# Predictions of a model fitted to DFT for real and hypothetical materials (not calculations)

Q: What does ML-DFT (r2SCAN) give for the (120) surface of titanium vanadium arsenide TiV$_{4}$As$_{3}$ [Pnma]?
A: The surface energy is 1.51 J m-2.